Rough figures, taken from calculations and perturbed at random

Calculations on the fluorine-silicon pair (FO–SiHf) in HZO (space group No. 7) (ordered arrangement of the alloy atoms) with approximate DFT-HSE06 (remark: some electrons of F_O–Si_Hf(-2) may be the host's own) yield a transition level above valence band (-1/-2) of 5.22 eV.
Calculations on the carbon-carbon pair (CN–CSi) in β-silicon nitride with approximate DFT-HSE06 yield a transition level above valence band (+3/+2) of -0.22 eV.
With approximate DFT-HSE06, we obtain for the indium-copper pair (In_{Hf}–Cu_{i}) in m-hafnia a transition level above valence band (+1/0) of 2.93 eV.
Calculations on the aluminum-aluminum pair (AlC–AlC) in cubic diamond (carbon) with approximate DFT-HSE06 yield a transition level above valence band (-1/-2) of 4.16 eV.